# Neural-network predictions for real and hypothetical materials

compound  space group  case  functional  remark  result
VInO2  #166  -  ML-DFT-r2SCAN  -  predicted band gap 0.00 eV
Pb2Se3  Pnma  Pb migration by the interstitial mechanism, charge: 2, path: the easiest  ML-r²SCAN+rVV10 on a learned potential's paths  -  migration barrier 0.41 eV
Pd7YAs2  #139  -  ML-DFT-r2SCAN  -  predicted band gap 0.00 eV
Zn2Si2As3P  #5  Al-for-Zn substitution  ML-DFT-HSE06  further charges may be stable  transition level above valence band (0/-1) 1.89 eV
1L GeSe contacted by Pt(110)  -  -  ML-r²SCAN+rVV10  -  unrelaxed work of separation 3.64 J/m²
La2AsN  #13  temperature: 300 K  ML-DFT-r2SCAN  -  isotopically pure lattice thermal conductivity 3.4 W/(m K)
Pt3Zr  #194  -  ML-r²SCAN+rVV10  -  bulk modulus 251 GPa
Bi2CoLa5  #55  -  ML-r²SCAN+rVV10  -  bulk modulus 48.7 GPa
CdTe2  Pnnm  (111) surface  ML-r²SCAN+rVV10  -  surface energy 0.37 J/m2
RuVSmSi2 (1 0 1)  #119  -  ML-DFT-PBEsol  -  work function 3.51 eV
SnCaSe2  #63  -  ML-DFT-HSE06  -  predicted band gap 0.40 eV
Ga2InAl2Sb5  #5  -  ML-r²SCAN+rVV10  -  bulk modulus 54 GPa
Bi31LuCa16O64  #8  -  ML-r²SCAN+rVV10  -  shear modulus 29.1 GPa
TiSe(10-10)/CaWO4(001)  -  -  ML-r²SCAN+rVV10  this method failed a lab check  work of separation 0.64 J/m²
CrScS3  #62  -  ML-r²SCAN+U, with HSE06's ε∞  -  static permittivity 17.9
Cr2Ge6Pt4W3  R-3m  -  ML-DFT-r2SCAN  -  phonon-limited resistivity at 300 K 67 μΩ cm